ML-hybrid DFT (HSE06) predicts that SiReO4 [#65] has a predicted direct band gap of 2.25 eV.
ML-r2SCAN+rVV10 gives C16H6CoN10 [#14] a predicted direct band gap of 1.32 eV.
ML-r2SCAN+rVV10 gives RhCrCl6 [#146] a predicted direct band gap of 1.81 eV.
ML-r2SCAN+U gives CrV3Na3O10 [#15] a predicted direct band gap of 0.86 eV.
ML-hybrid DFT (HSE06) gives SiTi7V16O56 [R-3] a predicted direct band gap of 3.54 eV.
ML-hybrid DFT (HSE06) gives VTl5Sc2KSbSe10 [#121] a predicted direct band gap of 1.57 eV.
ML-r2SCANh gives MgBeSi2C3 [P63/mmc] a predicted direct band gap of 3.63 eV.
ML-r2SCANh gives CrCa3Ge3N7 [#9] a predicted direct band gap of 2.52 eV.